Estimated by a model fitted to DFT

[surrogate DFT-HSE06] m-HfO2, F-La pair (F_i–La_Hf) (remark: shallow levels aren't counted): transition level above valence band (0/-2) = 1.69 eV
[surrogate DFT-HSE06] wurtzite GaN in P63mc, Li on Ga's site next to interstitial O: binding energy (positive if they attract) (Li_Ga(+1) + O_i(+1) → Li_Ga–O_i(+2)) = 2.13 eV
[surrogate DFT-HSE06] sapphire (Al2O3), H-As pair (H_i–As_Al): binding energy (positive if they attract) (As_Al(+2) + H_i(+1) → As_Al–H_i(+3)) = -0.8 eV
[ML-predicted DFT-HSE06] fluorite-type CaF2, Sn_i migration, 4+ charge state: migration barrier = 2.63 eV